Surrogate-model predictions

With ML-predicted r²SCAN+rVV10, we obtain for Ru(10-10)/RbHoS2(0001) (remark: this method failed a lab check: work of separation) a work of interfacial separation of 0.47 J/m2. With ML-predicted r²SCAN+rVV10, we obtain for Fd-3m C(111) on R-3m KLaTe2(0001) a work of interfacial separation of 0.79 J/m2. Calculations on hexagonal Co(0001)/NiSb2(010) with ML-predicted r²SCAN+rVV10 yield a work of interfacial separation of 2.03 J/m2. Calculations on Co2MnSi(110)/Bi2TeO5(100) with ML-predicted r²SCAN+rVV10 (remark: this method failed a lab check: work of separation) yield a work of interfacial separation of 1.16 J/m2. Calculations on Pm-3m KMgH3(110) on I-42d MgSiAs2(110) with ML-predicted r²SCAN+rVV10 yield a work of interfacial separation of 0.87 J/m2. Calculations on MgB2(10-10)/Al2TiO5(010) with ML-predicted r²SCAN+rVV10 (remark: this method failed a lab check: work of separation) yield a work of interfacial separation of 2.18 J/m2. Calculations on hexagonal GaN(11-20)/Al6Ge5(10-11) with ML-predicted r²SCAN+rVV10 yield a work of interfacial separation of 2.23 J/m2. With ML-predicted r²SCAN+rVV10, we obtain for P42/mnm SnO2(100) on P-3m1 SrMg2Sb2(0001) a work of interfacial separation of 1.25 J/m2. Calculations on the rutile-structured GeO2(100)–W(110) interface with ML-predicted r²SCAN+rVV10 (remark: this method failed a lab check: a work of adhesion's change between two substrates) yield a work of separation (WoS) of 2.82 J/m2. Calculations on the Ti-terminated Ti5Si3(10−11)–Cu(001) interface with ML-predicted r²SCAN+rVV10 (remark: this method has passed no lab check, and failed one on pairs that react) yield a work of separation (WoS) of 3.3 J/m2. Calculations on the LaOBr(001)–Re(0001) interface with ML-predicted r²SCAN+rVV10 (remark: this method failed a lab check: a work of adhesion's change between two substrates) yield a work of separation (WoS) of 0.52 J/m2. With ML-predicted r²SCAN+rVV10, we obtain for Pm-3m NdB6(111) on P4/mmm BaNb7O9(001) a work of interfacial separation of 1.06 J/m2. With ML-predicted r²SCAN+rVV10, we obtain for IrO2(110)/AlSb(100) (remark: this method failed a lab check: work of separation) a work of interfacial separation of 2.89 J/m2. Calculations on Cmcm BaPd(111) on R-3m PtCoO2(01-12) with ML-predicted r²SCAN+rVV10 yield a work of interfacial separation of 1.71 J/m2. With ML-predicted r²SCAN+rVV10, we obtain for NiSi2(110)/RuO2(100) a work of interfacial separation of 2.76 J/m2. With ML-predicted r²SCAN+rVV10, we obtain for the Re-terminated ReB2(0001)–AgMg(110) interface (remark: this method has passed no lab check, and failed one on pairs that react) a work of separation (WoS) of 3.29 J/m2.